Estimates, from a fitted model

# ML-estimated highest Γ-point phonon frequency [cm⁻¹]; ML-estimated thermal conductivity κ [W/(m K)]; ML-estimated Debye temperature θ_D [K]
Cd2Cu2SOF10: 971, 0.84, 231
P1̄ WCrVO₇: 1012, 3.00, 375
CaH₂CBrO₃: 3270, 1.73, 322
LiSrGa3N4: 776, 4.12, 500
CaDyO₃: 637, 3.25, 420
Mn₃Rb₂Te₄: 204, 1.17, 148
Rb3TaS4: 434, 0.94, 152
PdRb₂F₄: 504, 1.44, 220
Cs2NiN2: 1084, 1.75, 154
RhIn₄Se: 201, 9.9, 209
Mg₃Hf₂C₄: 752, 12.8, 476
C2/m Li4HgTeO6: 692, 1.90, 375
B₂Pd: 810, 44.8, 489
P4̄3n Fe₄Be₃Ge₃TeO₁₂: 941, 4.19, 452
Mg₂Si₀.₉₅Ge₀.₀₅O₄: 959, 6.8, 766
ZnTbKTe₃: 188, 0.96, 163
SnFe₂Te₄: 217, 1.53, 172
Mo₃Ga₂O₈: 805, 5.3, 488
Mn0.16Fe0.84SeO3: 853, 2.64, 326
P4/nmm BaSrF4: 325, 3.22, 312
Ta2Cu2O7: 881, 3.17, 404
FeErS₃: 364, 1.71, 298
MgAs2: 313, 3.98, 267
Pn3̄m MnC₂O₂: 1800, 5.9, 395